Surrogate-model predictions

When the Cmcm YSi(010)/P6₃/mmc Ru(101̄0) interface is calculated with surrogate r2SCAN+rVV10, the separation work is 4.17 J/m².
We ran surrogate r2SCAN+rVV10 on the Fm3̄m Pt(111)/R3̄m MgB₉N(0001) interface (remark: this method failed a lab check: work of separation) and found that its separation work is 4.64 J/m².
We ran surrogate r2SCAN+rVV10 on the Pm3̄m LuPd(100)/Fm3̄m Rb₂PtCl₆(100) interface (remark: this method failed a lab check: work of separation) and found that its separation work is 1.93 J/m².
When the I4/mmm VNi₃(112)/Fm3̄m Cu(100) interface is calculated with surrogate r2SCAN+rVV10, the separation work is 3.91 J/m².
When Mg(0001) bonded to antifluorite-type Na₂O(111) is calculated with surrogate r2SCAN+rVV10 (remark: this method failed a lab check: a work of adhesion's change between two substrates), the ideal work of separation (W_sep) is 0.28 J/m².
We ran surrogate r2SCAN+rVV10 on the I4/mmm MoSi₂(101)/Fm3̄m KBr(110) interface (remark: this method failed a lab check: work of separation) and found that its separation work is 0.38 J/m².
We ran surrogate r2SCAN+rVV10 on the F4̄3m GaP(110)/P3̄m1 SrMg₂As₂(0001) interface and found that its separation work is 0.8 J/m².
When the P2₁3 CoSi(110)/Pnnm PtGe₂(101) interface is calculated with surrogate r2SCAN+rVV10, the separation work is 2.31 J/m².
We ran surrogate r2SCAN+rVV10 on P4/nmm ThOS(001) on P4/nmm PrOCl(001) and found that its separation work is 0.98 J/m².
When the R3̄m PdCoO₂(0001)/Pnma CaSc₂O₄(001) interface is calculated with surrogate r2SCAN+rVV10 (remark: this method failed a lab check: work of separation), the separation work is 2.04 J/m².
We ran surrogate r2SCAN+rVV10 on the Fm3̄m ZrB₁₂(111)/Pm3̄m PrCd(100) interface and found that its separation work is 3.91 J/m².
When the P6₃/mmc Ti₂GaN(0001)/R3̄m TlBiS₂(011̄2) interface is calculated with surrogate r2SCAN+rVV10 (remark: this method failed a lab check: work of separation), the separation work is 2.82 J/m².